README: all listed values are machine-learned estimates of what the stated method would give and should not be cited as calculations or measurements. Some random noise has been added.

System: the Y_Ge-Re_Ge complex in zincblende Si0.5Ge0.5 (compositionally ordered alloy); functional: surrogate HSE06; binding energy (positive if they attract) (between neutral defects): 1.02 eV.
Estimated binding energy (positive if they attract) (between neutral defects) for a nearest-neighbor Zr_Si–La_Ge pair in zinc-blende Si0.5Ge0.5 (chemically ordered alloy) (surrogate HSE06): about 2.36 eV.
The table lists the surrogate HSE06 neutral-interstitial binding energy for sodium at an interstitial site bound to a dopant-vacancy complex of composition Sn2V in Si as about 1.7 eV.
According to surrogate HSE06, the binding energy (positive if they attract) (between neutral defects) for S on Si's site next to Zr on Si's site in diamond cubic Si (Fd-3m) equals 2.2 eV.
With surrogate HSE06, the Eb (isolated defects minus complex) for neutral defects for the Br(Si)-Pd(Ge) complex in zinc-blende SiGe (F-43m, No. 216, long-range-ordered alloy) is 2.0 eV.
Result for a nearest-neighbor Ti_Si–Ruᵢ pair in diamond cubic silicon, surrogate HSE06 level, E_bind for neutral defects (positive means attraction): 1.5 eV.
For the binding energy (positive if they attract) (between neutral defects) for an indium–copper defect pair (In<sub>Si</sub>–Cu<sub>i</sub>) in silicon-I, the surrogate HSE06 value is 1.2 eV.
According to surrogate HSE06, the binding energy Eb for neutral pair from neutral constituents (positive = bound) for the O_i–Sb_Si complex in zinc blende Si0.5Ge0.5 (alloy in an ordered configuration) equals 0.74 eV.
The total binding energy (energy released on assembling the neutral cluster from isolated neutral defects) obtained with surrogate HSE06 for a vacant site bordered by one S and one As in substitutional positions in diamond cubic silicon (Fd-3m, No. 227) is 4.76 eV.
The predicted interstitial-to-cluster binding energy for oxygen at an interstitial site added to the dopant-decorated vacancy Be2V in diamond-cubic Ge (Fd-3m) (remark: all defects neutral), using surrogate HSE06, is 3.09 eV.
Based on surrogate HSE06, the interstitial binding energy (relative to the existing neutral cluster and a distant neutral interstitial, positive if bound) for the iron interstitial held at the S2V cluster in diamond-cubic Ge (Fd-3m) is estimated at 2.80 eV.
The surrogate HSE06 data give the neutral-interstitial binding energy for the complex formed when a single molybdenum interstitial joins the vacancy-centred Se3V cluster in diamond-cubic Ge (Fd-3m) as 1.48 eV.
Applied to interstitial gold trapped by a dopant-vacancy complex of composition Sb3V in diamond cubic silicon (Fd-3m), surrogate HSE06 gives the sequential binding energy (energy with which the preformed neutral cluster holds one further neutral interstitial) as 3.50 eV.
The surrogate HSE06 functional places the E_bind (positive if bound) for neutral defects for the Ta_i–Ni_i center in elemental silicon-I at about 1.3 eV.
Note on H on Ge's site next to O on Ge's site in diamond-cubic Ge (Fd-3m): binding energy (positive if they attract) (between neutral defects) with surrogate HSE06 is 2.0 eV.
